Properties predicted by machine learning for materials that may not exist

We ran an ML model of a learned potential on a-Si₀.₆₅Sr₀.₂₅Sc₀.₁O₀.₉₄N₀.₅₁ and found that its density ρ is 3.28 g/cc.
When a-Si-Sr-Al-O-N (cation ratio Si:Sr:Al = 74:13:13, N/(N+O) = 0.08) is calculated with an ML model of a learned potential, the density ρ is 2.67 g/cc.
When a-Ge5As28Sb10Te45Se12 is calculated with an ML model of a learned potential, the density ρ is 5.28 g/cc.
When amorphous As52Ta32Ti16 oxide is calculated with an ML model of a learned potential, the density ρ is 4.71 g/cc.
When a-Si0.81Ti0.1Mg0.09O1.098N0.541 is calculated with an ML model of a learned potential, the density ρ is 2.68 g/cc.
When a-(SiO2)0.75(Al2O3)0.138(Y2O3)0.113 is calculated with an ML model of a learned potential, the density ρ is 2.85 g/cc.
When a-(SiO2)0.802(Sc2O3)0.174(Y2O3)0.024 is calculated with an ML model of a learned potential, the density ρ is 2.68 g/cc.
When amorphous Sb92Y8 oxide is calculated with an ML model of a learned potential, the density ρ is 4.45 g/cc.
When a-Ga12Ge54As6Te28 is calculated with an ML model of a learned potential, the density ρ is 5.10 g/cc.
When a-(SiO2)0.89(MgO)0.11 is calculated with an ML model of a learned potential, the density ρ is 2.24 g/cc.
When a-Ge18As33Se12S37 is calculated with an ML model of a learned potential, the density ρ is 3.47 g/cc.
We ran an ML model of a learned potential on a-Si₀.₆₃Ti₀.₃₇O₁.₈₃N₀.₁₂ and found that its density ρ is 2.75 g/cc.
We ran an ML model of a learned potential on a-(La2O3)0.357(Al2O3)0.194(SiO2)0.31(TiO2)0.14 and found that its density ρ is 4.65 g/cc.
When a-Sb11Te35S54 is calculated with an ML model of a learned potential, the density ρ is 4.19 g/cc.
When a-(SiO2)0.864(Al2O3)0.114(La2O3)0.023 is calculated with an ML model of a learned potential, the density ρ is 2.44 g/cc.
When a-Si0.82Sc0.18O1.663N0.164 is calculated with an ML model of a learned potential, the density ρ is 2.49 g/cc.
We ran an ML model of a learned potential on amorphous Ge14Ga24Te52Se10 and found that its density ρ is 5.11 g/cc.
We ran an ML model of a learned potential on amorphous As63S37 and found that its density ρ is 3.56 g/cc.
When a-Ga11Si45Sb22Te22 is calculated with an ML model of a learned potential, the density ρ is 4.67 g/cc.
When a-Ge10Si20Te70 (at.%) is calculated with an ML model of a learned potential, the density ρ is 4.66 g/cc.
We ran an ML model of a learned potential on a-Sb64Te10Se26 and found that its density ρ is 5.84 g/cc.
We ran an ML model of a learned potential on a-Si0.7Ti0.3O1.43N0.38 and found that its density ρ is 2.81 g/cc.
We ran an ML model of a learned potential on a-Si10As21Sb3Se18S48 and found that its density ρ is 2.92 g/cc.
When a-Y0.64Si0.31Al0.05O1.419N0.158 is calculated with an ML model of a learned potential, the density ρ is 4.39 g/cc.
We ran an ML model of a learned potential on a-Si0.66Mg0.34O0.9N0.506 and found that its density ρ is 2.73 g/cc.
We ran an ML model of a learned potential on a-Ge0.83Sc0.15Ti0.02O1.757N0.112 and found that its density ρ is 3.51 g/cc.
When amorphous Sr54Ge40Y6 oxide is calculated with an ML model of a learned potential, the density ρ is 4.26 g/cc.
We ran an ML model of a learned potential on a-Ge12Si16S72 and found that its density ρ is 1.89 g/cc.
We ran an ML model of a learned potential on amorphous Ge oxynitride with 28% N and found that its density ρ is 3.74 g/cc.
We ran an ML model of a learned potential on amorphous Al75S25 oxynitride with 37% N and found that its density ρ is 3.12 g/cc.
We ran an ML model of a learned potential on a-Ge28Si10Te13S49 and found that its density ρ is 3.12 g/cc.
We ran an ML model of a learned potential on a-La0.35Y0.34Si0.31O1.245N0.273 and found that its density ρ is 5.00 g/cc.